{"formula": "triclinic AlIn₂O₂SSe", "sg": "#2", "xc": "ML-r2SCAN+rVV10", "predicted band gap [eV]": 1.18}
{"formula": "InAs₁₋ₓPₓ (x = 0.1875)/In₀.₁₂₅Ga₀.₈₇₅As₀.₄₃₇₅Sb₀.₅₆₂₅ heterojunction on InAs(001)", "xc": "ML-HSE06 + spin-orbit coupling", "remark": "this method failed a lab check", "hole barrier from the first layer into the second [eV]": -0.51}
{"formula": "monoclinic Au₇NiPd₃", "sg": "#8", "xc": "ML-r2SCAN meta-GGA", "plasma frequency [eV]": 4.78}
{"formula": "H in Cu at 900 K", "xc": "ML-r2SCAN meta-GGA", "free energy of segregation to grain boundaries [eV]": -0.19}
{"formula": "K2NaGaF6", "sg": "Fm-3m", "xc": "ML-HSE06 hybrid DFT", "predicted band gap [eV]": 8.78}
{"formula": "amorphous Y46Al45Si9 oxide", "xc": "ML-r2SCAN with HSE06's shift", "remark": "a learned potential made the glass; this method failed a lab check", "predicted Tauc gap [eV]": 5.79}
{"formula": "amorphous Ge₀.₃₆S₀.₃Sb₀.₂₇Sn₀.₀₇", "xc": "ML-r2SCAN+rVV10", "remark": "a learned potential made the glass", "Young's modulus [GPa]": 39.8}
{"formula": "Mn3Au5", "sg": "P4/mmm", "xc": "ML-r2SCAN meta-GGA", "formation energy [eV/atom]": -0.28}